Estimated by a model fitted to DFT

hexagonal Mg(0001)/orthorhombic CaCl2(110) stack
functional: ML-estimated r²SCAN+rVV10
remark: this method failed a lab check: work of separation
W_sep: 0.22 J/m^2

Ti(0001)/YAlO3(010) interface
functional: ML-estimated r²SCAN+rVV10
remark: this method failed a lab check: a work of adhesion's change between two substrates
W_sep: 3.45 J/m^2

α-MoB(001)/trigonal SnS2(0001) stack
functional: ML-estimated r²SCAN+rVV10
remark: this method failed a lab check: work of separation
W_sep: 1.61 J/m^2

orthorhombic YSi(010)/trigonal Ti2O(0001) stack
functional: ML-estimated r²SCAN+rVV10
W_sep: 2.44 J/m^2

monoclinic Ta2Te3(20-1)/antifluorite Rh2P(111) stack
functional: ML-estimated r²SCAN+rVV10
W_sep: 1 J/m^2

CsCl-type HoHg(100)/1T-PdTe2(0001) stack
functional: ML-estimated r²SCAN+rVV10
W_sep: 2.71 J/m^2

marcasite-type NiSb2(101)/bcc Li(100) stack
functional: ML-estimated r²SCAN+rVV10
W_sep: 1.83 J/m^2

rock-salt LaBi(100)/cubic GeTe(100) stack
functional: ML-estimated r²SCAN+rVV10
remark: this method failed a lab check: work of separation
W_sep: 0.79 J/m^2

cubic LaSe(100)/scheelite-type HfGeO4(001) stack
functional: ML-estimated r²SCAN+rVV10
remark: this method failed a lab check: work of separation
W_sep: 1.93 J/m^2

Pm-3m SrHg(110) on Pnnm CrB4(100)
functional: ML-estimated r²SCAN+rVV10
W_sep: 2.78 J/m^2

P4/nmm HfSiS(001) on Pnma TiSi(110)
functional: ML-estimated r²SCAN+rVV10
W_sep: 0.83 J/m^2

Fm-3m Cu(100) on R-3m RbLuO2(10-14)
functional: ML-estimated r²SCAN+rVV10
remark: this method failed a lab check: work of separation
W_sep: 0.82 J/m^2

tetragonal Zr5Te4(100)/cubic HfRu(110) stack
functional: ML-estimated r²SCAN+rVV10
W_sep: 1.68 J/m^2

monoclinic TaSb2(20-1)/tetragonal Ni3P(110) stack
functional: ML-estimated r²SCAN+rVV10
W_sep: 1.83 J/m^2

trigonal TiTe2(0001)/hexagonal HfB2(0001) stack
functional: ML-estimated r²SCAN+rVV10
W_sep: 2.22 J/m^2

cubic SrPd2(100)/cubic LaMg(110) stack
functional: ML-estimated r²SCAN+rVV10
W_sep: 2.33 J/m^2